These calculated values have been blurred a little, so none is exact.

The table lists the approximate r²SCAN shift of the band offsets (In0.5Ga0.5P less GaAs) for substitutional Sb on the As or P site at the In0.5Ga0.5P/GaAs(001) heterointerface (1.56 x 10^14 cm^-2) as -0.03 eV.
Going by approximate r²SCAN, the shift of the band offsets (In0.5Ga0.5P less GaAs) for substitutional Sb on the As or P site at the In0.5Ga0.5P/GaAs(001) heterointerface (0.78 x 10^14 cm^-2) should be about 0.0 eV.
Here the shift of the band offsets (Si0.5Ge0.5 less Si) for the Si0.5Ge0.5/Si(111) heterostructure with an interfacial Ge or Si atom replaced by Sn (0.65 x 10^14 cm^-2) (remark: the alloy is an ordered stand-in) is given by approximate r²SCAN as 0.0 eV.
Note on Sc in place of Al or Ga at the interface of Al0.25Ga0.75As on GaAs(001) (0.78×10¹⁴ per cm²): shift of the band offsets (Al0.25Ga0.75As less GaAs) with approximate r²SCAN is about 0.01 eV.
For N_As at the In0.5Al0.5As/In0.5Ga0.5As(001) interface (1.44 x 10^14 cm^-2), the shift of the band offsets (In0.5Al0.5As less In0.5Ga0.5As) expected from approximate HSE is about 0.02 eV.
The approximate HSE functional places the shift of the band offsets (In0.25Ga0.75As less GaAs) for substitutional B on the Ga or In site at the In0.25Ga0.75As/GaAs(001) heterointerface (1.56 x 10^14 cm^-2) at 0.0 eV.
With approximate r²SCAN, the shift of the band offsets (GaAs less Ge) for substitutional S on the Ge site at the GaAs/Ge(001) interface (0.78 x 10^14 cm^-2) is 0.22 eV.
Note on O_As at the AlAs/GaAs(001) interface (1.56 x 10^14 cm^-2) (remark: a nearly equal site gives another shift): shift of the band offsets (AlAs less GaAs) with approximate HSE is 0.02 eV.
If you need the shift of the band offsets (Si0.5Ge0.5 less Si) for the Si0.5Ge0.5/Si(111) heterostructure with an interfacial Ge or Si atom replaced by C (1.95 x 10^14 cm^-2) (remark: the alloy is an ordered stand-in), approximate r²SCAN gives about -0.08 eV.
For substitutional Sc on the Ga or In site at the In0.5Ga0.5P/GaAs(001) heterointerface (1.56 x 10^14 cm^-2), we find the approximate HSE shift of the band offsets (In0.5Ga0.5P less GaAs) to be 0.00 eV.
Density functional theory with approximate r²SCAN puts the shift of the band offsets (Si0.5Ge0.5 less Si) for the Si0.5Ge0.5/Si(110) heterostructure with an interfacial Ge or Si atom replaced by Pb (1.19 x 10^14 cm^-2) (remark: the alloy is an ordered stand-in) at about 0.00 eV.
For substitutional Al on the Ga or In site at the In0.5Ga0.5P/GaAs(001) heterointerface (1.56 x 10^14 cm^-2), the approximate r²SCAN shift of the band offsets (In0.5Ga0.5P less GaAs) is 0.0 eV.
The approximate HSE shift of the band offsets (Si0.75Ge0.25 less Si) for O in an interfacial interstitial site of the Si0.75Ge0.25/Si(001) heterostructure (1.69 x 10^14 cm^-2) (remark: the alloy is an ordered stand-in; a nearly equal site gives another shift) is 0.1 eV.
For the shift of the band offsets (Si0.5Ge0.5 less Si) of the Si0.5Ge0.5/Si(110) heterostructure with an interfacial Ge or Si atom replaced by N (1.19 x 10^14 cm^-2) (remark: another sort of site lies lower; the alloy is an ordered stand-in), approximate HSE yields 0.00 eV.
As for substitutional Sb on the As or P site at the In0.5Ga0.5P/GaAs(001) heterointerface (1.56 x 10^14 cm^-2), the shift of the band offsets (In0.5Ga0.5P less GaAs) with approximate HSE comes out at -0.01 eV.
In this work, the shift of the band offsets (Si0.5Ge0.5 less Ge) for the Si0.5Ge0.5/Ge(001) heterojunction with an interfacial Ge or Si atom replaced by C (1.55 x 10^14 cm^-2) (remark: the alloy is an ordered stand-in) at the approximate HSE level is about 0.0 eV.
